Surrogate-model predictions

According to surrogate r2SCAN+rVV10, Cmcm TaB(010)/Pnma NiSi(011) has an interface separation energy of 4.59 J/m2.
According to surrogate r2SCAN+rVV10, P4/mmm SrNb$_{4}$O$_{6}$(001)/I4/mmm In(101) has an interface separation energy of 0.92 J/m2.
According to surrogate r2SCAN+rVV10, the Fe(110)/Li$_{2}$SiO$_{3}$(100) interface (remark: this method failed a lab check: a work of adhesion's change between two substrates) has a work of interfacial separation per unit area of 0.73 J/m2.
At the surrogate r2SCAN+rVV10 level, P4/mmm NbRu(101)/R$\bar{3}$c Ni$_{3}$C(10$\bar{1}$4) shows an interface separation energy of 4.42 J/m2.
At the surrogate r2SCAN+rVV10 level, Cr(110) on Ta2Si(112) (CuAl2 structure) (remark: this method has passed no lab check, and failed one on pairs that react) shows a work of interfacial separation per unit area of 4.09 J/m2.
At the surrogate r2SCAN+rVV10 level, I4$_{1}$md NbAs(001)/C2/m Sr$_{2}$Ru$_{3}$O$_{10}$(10$\bar{1}$) shows an interface separation energy of 4.6 J/m2.
At the surrogate r2SCAN+rVV10 level, Cmcm ScGe$_{2}$(021)/F$\bar{4}$3m ZnTe(110) (remark: this method failed a lab check: work of separation) shows an interface separation energy of 0.78 J/m2.
According to surrogate r2SCAN+rVV10, Fm-3m Cu(100) on P63/mmc Lu(0001) has an interface separation energy of 3.37 J/m2.